Estimated by a model fitted to DFT

Compound	Space group	Case	Theory	Remark	Result
zinc-blende BAs	-	Co atom at an interstitial site beside Cu in place of one B atom	estimated HSE06	shallow levels aren't counted	location of ε(+1/0) above the valence band edge 0.07 eV
bulk hexagonal BN	-	single Mn atom replacing B next to a single Ga atom replacing B	ML-HSE06	shallow levels aren't counted	+2/+1 ionization level above the VBM 0.55 eV
wurtzite GaN	-	F on N's site next to K on Ga's site	ML-predicted HSE06	shallow levels aren't counted	(+1/0) level measured from the valence band maximum 0.51 eV
polar orthorhombic HfO2	-	Ag_Hf-Ta_Hf pair	estimated HSE06	shallow levels aren't counted	(-1/-2) level measured from the valence band maximum 1.7 eV
wurtzite AlN	P63mc	S on N's site next to Y on Al's site	ML-estimated HSE06	shallow levels aren't counted	+1/0 level, VBM-referenced 5.04 eV
zinc-blende ZnSe	-	Ti on Zn's site next to a vacancy of Zn	estimated HSE06	shallow levels aren't counted	energy of the 0/-1 transition above the valence band top 1.69 eV
bixbyite In2O3	-	first-neighbour pair formed by a single Ga atom replacing In and a single Fe atom replacing In	estimated HSE06	shallow levels aren't counted	energy of the +1/0 transition above the valence band top 0.6 eV
Hf0.5Zr0.5O2 in hafnia's polar orthorhombic form, with Hf and Zr in alternate (001) planes	-	La substituting for Zr adjacent to an interstitial Be atom	ML-estimated HSE06	shallow levels aren't counted	+1/-1 charge-state transition energy above the VBM 4.44 eV
4H-SiC	P63mc	Ti_Si substitutional defect next to the Co_i defect	ML-estimated HSE06	shallow levels aren't counted	0/-1 level relative to the VBM 2.78 eV
beta-Ga2O3	-	fluorine interstitial beside tantalum at a gallium site	ML-HSE06	shallow levels aren't counted	energy of the 0/-1 transition above the valence band top 4.14 eV
tetragonal SnO	-	F on O's site next to Fe on Sn's site	ML-estimated HSE06	shallow levels aren't counted	thermodynamic charge transition level (+2/+1) from the valence band 0.05 eV
zinc-blende GaAs	F-43m	nearest-neighbour configuration of substitutional Cl on the As site and the V_Ga defect	surrogate HSE06	shallow levels aren't counted	transition level above valence band (+1/0) 0.1 eV
rhombohedral LaAlO3	-	Mg_La substitutional defect and the Ge_La substitutional defect on neighbouring sites	ML-HSE06	shallow levels aren't counted	-2/-4 level, VBM-referenced 5.04 eV
Si	-	interstitial vanadium paired with interstitial Cl	ML-HSE06 hybrid DFT	shallow levels aren't counted	ε(0/+1) − Ev 0.73 eV
monoclinic ZrO2	-	In on Zr's site next to Sn on Zr's site	ML-estimated HSE06	shallow levels aren't counted	(-1/-3) level measured from the valence band maximum 4.33 eV
β-Si3N4	-	Sn at a site normally held by Si paired with one Nb atom in place of a host Si atom at nearest-neighbour distance	ML-predicted HSE06	shallow levels aren't counted	ε(0/-1) − E_V 3.6 eV
bulk 2H-WSe2	-	Na on W's site next to interstitial Co	ML-predicted HSE06	shallow levels aren't counted	ε(-2/-3) referenced to the valence band edge 1.41 eV
InGaZnO4	P2/m	complex of the Mn interstitial and W on the In sublattice at nearest-neighbour separation, an ordered alloy	estimated HSE06	shallow levels aren't counted	ε(+4/+3) − E_V 1.53 eV
MgO	Fm-3m	complex of Y in place of one Mg atom and an extra, interstitial Co atom	estimated HSE06	shallow levels aren't counted	energy of the +1/0 transition above the valence band top 5.41 eV
zinc-blende ZnS	-	complex of an arsenic atom occupying a sulfur site and substitutional arsenic on the sulfur sublattice	ML-predicted HSE06	shallow levels aren't counted	ε(+2/+1) − E_V 0.27 eV
zinc-blende GaP	F-43m	Cu on Ga's site next to interstitial C	estimated HSE06	shallow levels aren't counted	thermodynamic +1/0 level above the valence band 0.06 eV
CuAu-I ordered InGaAs2	P-4m2	Li interstitial directly beside interstitial As, an ordered alloy	ML-predicted HSE06	shallow levels aren't counted	+2/0 charge-state transition energy above the VBM 0.52 eV
diamond-cubic Ge	-	Ni interstitial beside interstitial N	estimated HSE06	shallow levels aren't counted	transition level above valence band (+1/0) 0.26 eV
alpha-quartz SiO2	-	complex of the V_Si defect and Y on the Si sublattice at nearest-neighbour separation	estimated HSE06	shallow levels aren't counted	-1/-2 thermodynamic level (from VBM) 4.47 eV
tetragonal SrTiO3	-	complex of C replacing an O atom and Zr on the Ti site	ML-predicted HSE06	shallow levels aren't counted	transition level above valence band (+4/0) 2.63 eV
2H-WS2	-	Ge substituting for W and the Se-on-S substitution on neighbouring sites	ML-estimated HSE06	shallow levels aren't counted	transition level above valence band (0/-1) 0.24 eV
α-Al2O3	-	W_Al-H_i pair	ML-predicted HSE06	shallow levels aren't counted	thermodynamic charge transition level (-2/-3) from the valence band 8.08 eV
2H-MoS2	P63/mmc	Mg on Mo's site next to O on S's site	ML-estimated HSE06	shallow levels aren't counted	transition level above valence band (-1/-2) 0.63 eV
hexagonal La2O3	P-3m1	1NN complex of Si on the La sublattice with a single N interstitial	ML-HSE06	shallow levels aren't counted	+2/0 ionization level above the VBM 2.44 eV
Si2N2O	Cmc21	nearest-neighbour configuration of a single Si interstitial and Ta on the Si sublattice	ML-estimated HSE06	shallow levels aren't counted	E(+1/-1) − E_VBM 3.88 eV
zinc-blende SiGe	F-43m	Sb_Ge-K_i pair, an ordered alloy	estimated HSE06	shallow levels aren't counted	transition level above valence band (+2/0) 0.93 eV